Estimates, from a fitted model

# ML-estimated band gap [electron volts]; ML-estimated optical dielectric constant; ML-estimated thermal conductivity κ [W m⁻¹ K⁻¹]; ML-estimated static dielectric constant ε_s
K0.99Rb0.01F = 10.5, 1.8, 5.5, 5.4
C4 Cu1 N4 Zn1 = 4.3, 2.6, 3.43, 3.16
Zn4.55GaSn0.45O7 = 3.1, 3.6, 9.8, 9.4
Hg1 K1 Sb1 Se3 = 1.7, 7.2, 0.460, 18.3
Ag0.65Sb0.0675Bi0.3825Cl2 = 2.7, 4.5, 0.269, 15.6
CsPbI2.6Br0.4 = 1.9, 5.0, 0.234, 18.3
As4 Eu1 Mg2 V1 = 0.67, 11, 2.42, 15.7
Bi1 Cd1 I1 O2 = 2.6, 5.7, 1.03, 22.8
Sb20H6F12N2Se1.97S0.03 = 1.6, 7.1, 0.98, 23.8
Cu2ZnSn0.67Si0.33S4 = 1.8, 6.8, 2.47, 9.9
Rb2SnBr5.2I0.8 = 2.2, 3.4, 0.462, 8.3
Tb3.2Gd0.8TlBSe9 = 1.6, 7.6, 0.63, 18.0
Ba0.75Cd0.25Sn2S5 = 2.2, 6.3, 0.77, 16.5
SnAgSb2Se6 = 0.9, 13, 0.60, 40.7
Fe1 O2 Si1 = 2.6, 3.8, 7.4, 8.8
Be0.17ZrSe1.96S0.04 (P-3m1, No. 164) = 1.0, 10, 1.54, 24.4
Gd1 Mo2 O8 Rb1 = 3.9, 3.6, 2.42, 9.7
Cl2Co6O13 = 3.4, 3.4, 2.85, 7.8
CdSe0.8Te0.2F0.06 = 1.6, 6.3, 1.68, 10.7
S6 Sn1 Ta2 = 1.0, 12, 2.28, 46.8
Ag1 Hf1 K1 Te3 = 0.72, 9, 0.57, 23.9
Ca2CoMo0.3W0.7O6 = 2.0, 4.5, 2.19, 19.9
InAsS4 (I41/amd) = 2.7, 5.6, 2.08, 10.0
B1 Be1 Ga1 = 1.0, 11, 40.8, 18.4
Rb2TaAg0.8Na0.2S4 = 2.7, 4.0, 0.64, 7.2
Cs1 K2 P1 = 1.1, 6.1, 0.74, 15.4
Ag0.06Cu1.94GeSe3 = 0.9, 12, 1.26, 14.8
In1 S1 Sb1 (Pnma, No. 62) = 1.2, 10, 2.07, 18.1
Ge3 K2 Mg1 Se8 = 2.2, 5.2, 0.79, 9.4
Bi3 Li2 O30 P8 Y3 = 4.7, 3.4, 1.95, 15.5
Cs2 Ge2 Se5 = 2.1, 4.6, 0.65, 8.1
B1 Co1 Mg1 S4 = 1.9, 6.0, 2.66, 9.9